These calculated values have been blurred a little, so none is exact.

System: Ge on Ga's site next to Ti on Ga's site in β-Ga2O3 (C2/m); functional: approximate DFT-HSE06; E$_{b}$ for neutral defects (energy released on pairing): about 0.33 eV.
Q: What is the approximate DFT-HSE06 E$_{b}$ for $\mathrm{Ca_{Ga}}^{×}$ + $\mathrm{H_{i}}^{•}$ -> ($\mathrm{Ca_{Ga}}$–$\mathrm{H_{i}}$)$^{•}$ (energy released on pairing) for a H–Ca defect pair ($\mathrm{H_{i}}$–$\mathrm{Ca_{Ga}}$) in wurtzite gallium mononitride? A: 0.96 eV.
The approximate r2SCAN+rVV10 with HSE06 band edges data give the ΔE$_{c}$ (MgCl$_{2}$ relative to HfSe$_{2}$) for monolayer MgCl$_{2}$ stacked on monolayer HfSe$_{2}$ as about 3.0 eV.
If approximate DFT-r2SCAN is used for interstitial vanadium diffusion in wurtzite zinc monoxide (P6$_{3}$mc, No. 186, q = +3, unpaired electrons: 2) (remark: In r2SCAN a form with the displaced host atom further from the guest, or the host further rearranged, lies up to 0.3 eV below the lowest compact form), the resulting three-dimensional migration energy is 0.88 eV.
Estimated ΔE (substituting for Ge in Ge atomic layer 2, relative to the main interface site) for Sn in place of Ge or Si at the interface of Ge on Si(110) (1.59×10¹⁴ per cm²) (approximate DFT-r2SCAN): 0.01 eV.
Question: For Sn on Si's site next to interstitial Si in diamond cubic Si (Fd-3m), what is the E$_{b}$ for $\mathrm{Sn_{Si}}^{×}$ + $\mathrm{Si_{i}}^{••}$ -> ($\mathrm{Sn_{Si}}$–$\mathrm{Si_{i}}$)$^{••}$ (energy released on pairing) in approximate DFT-HSE06? Answer: about 0.11 eV.
Question: For the Al$_{0.4375}$Ga$_{0.5625}$As$_{0.4375}$Sb$_{0.5625}$–Al$_{0.5}$In$_{0.5}$As heterointerface on a (001) InP substrate, what is the ΔE$_{c}$ (In$_{0.5}$Al$_{0.5}$As relative to Al$_{0.4375}$Ga$_{0.5625}$As$_{0.4375}$Sb$_{0.5625}$) in approximate HSE06 + SOC? Answer: -0.41 eV.
According to approximate HSE06 + SOC, the ΔE$_{c}$ (GaAs$_{0.3125}$P$_{0.6875}$ relative to Al$_{0.625}$Ga$_{0.375}$P) for the Ga$_{0.375}$Al$_{0.625}$P–GaP$_{0.6875}$As$_{0.3125}$ heterointerface on a (110) Al$_{0.625}$Ga$_{0.375}$P substrate equals about 0.4 eV.
Evaluating the E$_{b}$ for neutral defects (energy released on pairing) for a H–vacancy defect pair ($\mathrm{H_{i}}$–$\mathrm{V_{O}}$) in rock salt magnesium monoxide (remark: the atom fills the vacancy) with approximate DFT-HSE06 gives about 3.09 eV.
With exchange and correlation described by approximate DFT-HSE06, the (4+/2+) level relative to the valence band maximum for interstitial O next to interstitial O in HfZrO4 (Pc, an ordered alloy) (remark: the host may rearrange around O_i–O_i(+4); O_i–O_i(+4) may not be converged) is about 0.9 eV.
For GeBi2Te4 on phosphorene (remark: this method failed a lab check: barrier for holes), we find the approximate r2SCAN+rVV10 with HSE06 band edges ΔE$_{v}$ (phosphorene relative to GeBi$_{2}$Te$_{4}$) to be about -0.03 eV.
